Surrogate-model predictions

formula, symmetry, system, method, remark, result
4H-carborundum, -, Ga substitutional on Si neighboring Ni in an interstitial position (Ga_{Si}–Niᵢ), ML-estimated HSE06, shallow levels aren't counted, transition level above valence band (+1/0) 0.54 eV
beta-gallium sesquioxide, -, Nb substitutional on Ga neighboring interstitial Ga (Nb_{Ga}–Gaᵢ), surrogate HSE06, shallow levels aren't counted, transition level above valence band (+5/+3) 2.02 eV
monoclinic ZrO2, P21/c, Ba on Zr's site next to interstitial Cl, estimated HSE06, shallow levels aren't counted, transition level above valence band (+1/-1) 1.53 eV
cubic Y2O3, Ia-3, B on Y's site next to interstitial K, estimated HSE06, shallow levels aren't counted, transition level above valence band (+2/+1) 0.81 eV
aluminium nitride, -, Mo substitutional on Al neighboring a N vacancy (Mo_{Al}–V_{N}), estimated HSE06, shallow levels aren't counted, transition level above valence band (0/-1) 4.15 eV
elemental silicon, -, substitutional vanadium dopant neighboring O in an interstitial position, ML-predicted HSE06, shallow levels aren't counted, transition level above valence band (+1/0) 0.7 eV
BN, F-43m, C on B's site next to Mg on B's site, surrogate HSE06, shallow levels aren't counted, transition level above valence band (+1/0) 0.14 eV
α-aluminum(III) oxide, -, F substitutional on O neighboring Mn in an interstitial position (F_{O}–Mnᵢ), surrogate HSE06, shallow levels aren't counted, transition level above valence band (+5/+4) 0.41 eV
gallium mononitride, -, N vacancy neighboring Li in an interstitial position (V_{N}–Liᵢ), surrogate HSE06, shallow levels aren't counted, transition level above valence band (+1/0) 2.41 eV
low quartz (silicon(IV) oxide), -, Y substitutional on Si neighboring F in an interstitial position (Y_{Si}–Fᵢ), ML-predicted HSE06, shallow levels aren't counted, transition level above valence band (+2/+1) 0.07 eV
bixbyite diindium trioxide, Ia-3, Na substitutional on In neighboring an O vacancy (Na_{In}–V_{O}), estimated HSE06, shallow levels aren't counted, transition level above valence band (+1/0) 0.46 eV
rutile titanium(IV) oxide, P4₂/mnm, La substitutional on Ti neighboring a Zr substitutional on Ti (La_{Ti}–Zr_{Ti}), surrogate HSE06, shallow levels aren't counted, transition level above valence band (0/-1) 0.49 eV
monoclinic hafnium(IV) oxide, P2₁/c, B substitutional on Hf neighboring an O vacancy (B_{Hf}–V_{O}), ML-HSE06, shallow levels aren't counted, transition level above valence band (-1/-2) 5.06 eV
aluminium arsenide, -, Ga substitutional on Al neighboring an As vacancy (Ga_{Al}–V_{As}), ML-estimated HSE06, shallow levels aren't counted, transition level above valence band (+1/0) 1.34 eV
fluorite calcium difluoride, -, Nb substitutional on Ca neighboring a F vacancy (Nb_{Ca}–V_{F}), ML-estimated HSE06, shallow levels aren't counted, transition level above valence band (0/-1) 8.28 eV
fluorite ceric oxide, -, P substitutional on Ce neighboring a Ti substitutional on Ce (P_{Ce}–Ti_{Ce}), estimated HSE06, shallow levels aren't counted, transition level above valence band (+2/+1) 0.74 eV
zinc-blende ZnS, F-43m, Mo on Zn's site next to Nb on Zn's site, ML-predicted HSE06, shallow levels aren't counted, transition level above valence band (+2/+1) 1.36 eV
gallium(III) antimonide, -, Al substitutional on Ga neighboring a F substitutional on Sb (Al_{Ga}–F_{Sb}), ML-estimated HSE06, shallow levels aren't counted, transition level above valence band (+2/0) 0.22 eV
indium monophosphide, -, Hf substitutional on In neighboring a Ti substitutional on In (Hf_{In}–Ti_{In}), ML-HSE06, shallow levels aren't counted, transition level above valence band (+2/+1) 0.74 eV
tetragonal germanium(IV) oxide, -, Al substitutional on Ge neighboring a Cd substitutional on Ge (Al_{Ge}–Cd_{Ge}), ML-estimated HSE06, shallow levels aren't counted, transition level above valence band (+1/0) 0.12 eV
ordered Hf₀.₅Zr₀.₅O₂, Pc, "Ca substitutional on Zr neighboring a Ta substitutional on Hf (Ca_{Zr}–Ta_{Hf}), ordered alloy", ML-estimated HSE06, shallow levels aren't counted, transition level above valence band (+1/-1) 1.04 eV
hexagonal La2O3, P-3m1, B on La's site next to Si on La's site, surrogate HSE06, shallow levels aren't counted, transition level above valence band (+2/+1) 0.8 eV
indium gallium zinc oxide, P2/m, "Li substitutional on Ga neighboring a Ta substitutional on Ga (Li_{Ga}–Ta_{Ga}), ordered alloy", surrogate HSE06, shallow levels aren't counted, transition level above valence band (+2/+1) 0.04 eV
hafnium(IV) silicate, I4₁/amd, Be substitutional on Si neighboring a Se substitutional on O (Be_{Si}–Se_{O}), surrogate HSE06, shallow levels aren't counted, transition level above valence band (+1/0) 2.09 eV